Estimates from a network trained on simulations for possibly hypothetical materials (not calculations):

| Formula | Space group | Functional | Imaginary part of the dielectric constant due to interband transitions at 5 eV |
|---|---|---|---|
| Y₈Ta₃Te₄Se₅S₅ | No. 5 | ML-r2SCAN+rVV10 | 8.17 |
| ErGa3 | Pm-3m | ML-r2SCAN | 7.31 |
| Zr₄Te | No. 64 | ML-r2SCAN | 8.9 |
| CaIrPdZn2 | P4/nmm | ML-r2SCAN | 4.33 |
| Co₂GaGe | No. 123 | ML-r2SCAN | 10.3 |
| Na₂NiSb | No. 216 | ML-r2SCAN | 5.82 |
| BaLi₄Si₂ | No. 136 | ML-r2SCAN | 5.59 |
| La₂AgAu₄Ga₃ | No. 107 | ML-r2SCAN | 7.94 |